compound & symmetry & case & method & remark & result \\
\hline
amorphous Te$_{50}$In$_{29}$Ge$_{21}$ & - & - & ML-r2SCAN+rVV10 & a learned potential made the glass & ρ 5.75 g/cm3 \\
CsKAs2P & Fmmm & - & ML-r2SCAN+rVV10 & without LO-TO splitting & highest Γ-point phonon frequency 425 cm^-1 \\
Sc$_{16}$ZnIn$_{3}$As$_{6}$Os$_{7}$ & P$\bar{3}$m1 & - & ML-PBEsol & - & E$_{form}$ -0.72 eV atom⁻¹ \\
Mg$_{3}$RhPd & Cmcm & - & ML-r2SCAN, quasi-harmonic to first order & - & direction-averaged linear expansion coefficient α$_{L}$(300 K) computed with the r2SCAN functional 14.0 ppm/K \\
orthorhombic Y$_{3}$Ge$_{4}$(001) on tetragonal AlInP$_{2}$(100) [zincblende (110)] & - & - & ML-r2SCAN+rVV10 with HSE06 band edges & this method failed a lab check & electron Schottky barrier 1.05 eV \\
Li$_{3}$ZnF$_{6}$ & R3 & - & ML-r2SCAN & - & K$_{0}$ 63 GPa \\
Ba$_{2}$SrCdS$_{4}$ & P1 & - & ML-r2SCAN+rVV10 & - & estimated energy band gap 2.58 eV \\
amorphous P$_{2}$O$_{5}$–Al$_{2}$O$_{3}$–SiO$_{2}$ (34.7 mol% P$_{2}$O$_{5}$, 30.6 mol% Al$_{2}$O$_{3}$, 34.7 mol% SiO$_{2}$) & - & - & ML-r2SCAN+rVV10 & a learned potential made the glass & ρ 2.45 g/cm3 \\
Ca$_{2}$Co & C2/m & - & ML-PBEsol & - & E$_{form}$ 0.10 eV atom⁻¹ \\
CaDySc$_{3}$Bi$_{2}$P$_{4}$ & P$\bar{1}$ & - & ML-r2SCAN & without LO-TO splitting & highest Γ-point phonon frequency 348 cm^-1 \\
amorphous S$_{52}$Ge$_{19}$Sb$_{18}$Se$_{11}$ & - & - & ML-HSE06 & a learned potential made the glass & estimated E$_{g}$ (without band tails) 2.70 eV \\
BeTi3N4 & Cmmm & Be and Ti on each other's sites, charge: 0 & ML-r2SCAN & - & formation energy of a close antisite pair -0.16 eV \\
Mn$_{2}$Rh$_{6}$B (201) & P4/mmm & - & ML-r2SCAN & - & work function φ 4.77 eV \\
Ga$_{4}$Mn$_{2}$Y & I4/mmm, no. 139 & - & ML-r2SCAN & - & ħω_p 3.15 eV \\
GeSnS$_{4}$ & I$\bar{4}$ & temperature: 300 K & ML-r2SCAN & - & lattice thermal conductivity κ$_{pure}$ of isotopically pure material 4.1 W/(m K) \\
largely disordered Al$_{3}$Pt/a-Al$_{2}$O$_{3}$, interfacial oxygen 4.5 nm⁻² & - & - & ML-r2SCAN & a learned potential made the glass; this method failed a lab check & effective metal work function 3.55 eV \\